All values below are estimates from a machine-learned model of what the named method would give, not calculations or measurements. Some random noise has been added.

Question: For aluminum at a site normally held by Si at the interface of Si(111) with an overlayer of HfRh (relaxed from COD 1522742) (remark: an idealized interface), what is the interfacial segregation energy (energy at the preferred interface site, taking the semiconductor interior as zero) in estimated r2SCAN? Answer: -1.3 eV.
Within the estimated r2SCAN approximation, the segregation energy (best interface site versus semiconductor bulk, negative values favour pile-up) for one oxygen atom in an interstitial position at the junction of AuGa2 (fluorite type) and SiGe(001) (remark: an idealized interface) takes the value -0.8 eV.
The estimated r2SCAN dopant segregation energy (positive if the dopant prefers the semiconductor interior to every interface site) for an interstitial palladium atom at the interface between Be (hcp) and Si(110) (remark: an idealized interface) is -1.8 eV.
In this work, the interfacial segregation energy for the As_Si substitutional defect placed at the TiSi-on-SiGe(110) interface (remark: an idealized interface) at the estimated r2SCAN level is about -1.02 eV.
With exchange and correlation described by estimated r2SCAN, the segregation energy (energy change on moving the dopant from inside the semiconductor to its most stable interface site) for the Ti5Si3/SiGe(001) interface with one chromium atom in an interstitial position (remark: an idealized interface) is -3.8 eV.
At the estimated r2SCAN level, the bulk-to-interface segregation energy for interstitial silver sitting between the Ta2Ni film and the Si(111) surface (remark: an idealized interface) is about -1.8 eV.
Estimated r2SCAN predicts the interface segregation energy (referenced to the dopant inside the semiconductor, negative if the best interface site attracts it) for the oxygen interstitial at the junction of Zr and Ge(001) (remark: an idealized interface) to be -2.6 eV.
System: carbon at a site normally held by Si at an interface site in the Rh2Sn (relaxed from COD 1522864)/Si(111) stack (remark: an idealized interface); functional: estimated r2SCAN; segregation energy per atom (most stable interface position minus a position inside the semiconductor): -0.43 eV.
For the segregation energy (final minus initial energy as the dopant leaves the semiconductor interior for the best interface site) for an interstitial oxygen atom at the V3Pd (relaxed from COD 1523039)/Si(111) interface (remark: an idealized interface), the estimated r2SCAN value is about -0.08 eV.
Applied to sulfur substituting for Si at the buried interface of PtSn2-covered Si(001) (remark: an idealized interface), estimated r2SCAN gives the segregation energy (negative when the best interface site is more stable than a site inside the semiconductor) as -1.9 eV.
For the segregation energy per dopant atom of a single sulfur atom replacing Si at the boundary between Si(111) and a film of PdGe (remark: an idealized interface), estimated r2SCAN yields -1.6 eV.
The short answer is that the estimated r2SCAN segregation energy (dopant energy at the best interface site minus that inside the semiconductor) for interstitial niobium where Cr3Ga meets Si(001) (remark: an idealized interface) is -2.8 eV.
